Estimates for ideal, clean interfaces

Ni3Sn4(001) on top of ruthenium dioxide (110) was studied in surrogate r²SCAN+rVV10, where its W_sep equals 1.91 J/m^2.

P63/mmc Pm(0001) on Pm-3m KHgF3(110) was studied in surrogate r²SCAN+rVV10 (remark: this method failed a lab check: work of separation), where its W_sep equals 4.12 J/m^2.

Within surrogate r²SCAN+rVV10, tetragonal lead titanate (100) on top of dysprosium chloride (010) is found to have a W_sep of 0.37 J/m^2.

niobium arsenide (101) on top of TmIn3(110) was studied in surrogate r²SCAN+rVV10, where its W_sep equals 2.09 J/m^2.

manganese dioxide (100) on top of c-BN(110) was studied in surrogate r²SCAN+rVV10, where its W_sep equals 0.94 J/m^2.

Within surrogate r²SCAN+rVV10, the nickel(001)–niobium disilicide (0001) interface (remark: this method has passed no lab check, and failed one on pairs that react) is found to have a W_sep of 5.04 J/m^2.

Within surrogate r²SCAN+rVV10, tantalum dioxide (100) on top of silver sulfate (001) (remark: this method failed a lab check: work of separation) is found to have a W_sep of 1.53 J/m^2.

osmium(0001) on top of zirconium ditelluride (0001) was studied in surrogate r²SCAN+rVV10, where its W_sep equals 1.21 J/m^2.

Within surrogate r²SCAN+rVV10, δ-NbN(100) on top of Hf2N2S(0001) (remark: this method failed a lab check: work of separation) is found to have a W_sep of 2.07 J/m^2.

LaMg2(110) on top of boron subarsenide (10-11) was studied in surrogate r²SCAN+rVV10 (remark: this method failed a lab check: work of separation), where its W_sep equals 3.15 J/m^2.

magnesium aluminate (100) on top of niobium iron antimonide (100) was studied in surrogate r²SCAN+rVV10, where its W_sep equals 2.1 J/m^2.

ScPt3(100) on top of copper niobium selenide (100) was studied in surrogate r²SCAN+rVV10 (remark: this method failed a lab check: work of separation), where its W_sep equals 1.66 J/m^2.

Within surrogate r²SCAN+rVV10, Fm-3m Au(110) on I41/amd WB(112) is found to have a W_sep of 2.68 J/m^2.

V8N(100) on top of YGe3(010) was studied in surrogate r²SCAN+rVV10, where its W_sep equals 4.31 J/m^2.

Within surrogate r²SCAN+rVV10, P63/mmc RhTe(10-10) on Fm-3m TbTe(100) is found to have a W_sep of 1.11 J/m^2.

Within surrogate r²SCAN+rVV10, NbRu(111) on top of lithium(110) is found to have a W_sep of 2.75 J/m^2.